Rough figures, taken from calculations and perturbed at random.

The predicted energy barrier for migration within the (0 0 1) plane for Zr hopping between interstitial positions in bulk 2H-MoS2 (P6_3/mmc, neutral) (remark: In r2SCAN a form with the displaced host atom further from the guest, or the host further rearranged, lies up to 0.3 eV below the lowest compact form), using approximate HSE06, is 1.44 eV.
The short answer is that the approximate r2SCAN energy barrier for migration within the (0 0 1) plane for Sn hopping between interstitial positions in bulk 2H-MoS2 (P6_3/mmc, neutral, unpaired electrons: 2) (remark: r2SCAN's barrier changed by -0.24 eV from the smaller supercell to the larger, so it may not be converged in the cell's size; In r2SCAN, at the lowest form, 2.0 electrons are in levels that lie above the host's conduction edge or under 0.15 eV below it, so they may be the host's, and the defect may not hold this charge there; In r2SCAN, at the highest saddle, 1.0 electrons are in levels that lie above the host's conduction edge or under 0.15 eV below it, so they may be the host's, and the defect may not hold this charge there; If the spin changes on the way, to 0 unpaired electrons, the barrier in r2SCAN could be as low as 0.82 eV) is about 0.8 eV.
The predicted ΔEm for 3D migration for Si hopping between interstitial positions in zinc-blende CdTe (F-43m, neutral), using approximate r2SCAN, is about 0.6 eV.
Result for H hopping between interstitial positions in polar orthorhombic HfO2 (Pca2_1, +1 charge state), approximate r2SCAN level, Em along [0 0 1]: about 0.37 eV.
For Cr hopping between interstitial positions in hexagonal BN (P6_3/mmc, neutral) (remark: At the highest saddle the closed shell isn't the lowest electronic state; If the spin changes on the way, to 4 unpaired electrons, the barrier in r2SCAN could be as low as 0.35 eV; If the spin changes on the way, to 4 unpaired electrons, the barrier in HSE06 could be as low as 0.19 eV; If the spin changes on the way, to 2 unpaired electrons, the barrier in r2SCAN in the smaller cell could be as low as 1.31 eV), the approximate r2SCAN energy barrier for migration within the (0 0 1) plane is 2.11 eV.
Method: approximate r2SCAN; property: ΔEm for 3D migration; structure: Sn hopping between interstitial positions in ordered zinc-blende SiGe (F-43m, +2 charge state) (remark: In r2SCAN, at the highest saddle, a mostly empty level lies below the host's valence edge, so the defect may not quite hold this charge there; At the highest saddle the closed shell isn't the lowest electronic state); value: about 1.88 eV.
Q: What is the approximate HSE06 Em along [0 0 1] for He hopping between interstitial positions in orthorhombic Si2N2O (Cmc2_1, neutral)? A: about 0.70 eV.
Next is Sn-vacancy-assisted migration of Sn-site Zr in rutile SnO2 (P4_2/mnm, -4 charge state), where approximate HSE06 puts the ΔEm for 3D migration at 4.07 eV.
Applied to In migration by the interstitial mechanism in Al2O3 (R-3c, corundum, charge +3), approximate HSE06 gives the ΔEm for 3D migration as 3.1 eV.
The approximate HSE06 result for the ΔEm for 3D migration of W hopping between interstitial positions in bixbyite In2O3 (Ia-3, +4 charge state) (remark: In r2SCAN a form with the displaced host atom further from the guest, or the host further rearranged, lies up to 1.2 eV below the lowest compact form; If the spin changes on the way, to 2 unpaired electrons, the barrier in r2SCAN could be as low as 1.58 eV; If the spin changes on the way, to 2 unpaired electrons, the barrier in HSE06 could be as low as 1.50 eV) is about 1.5 eV.
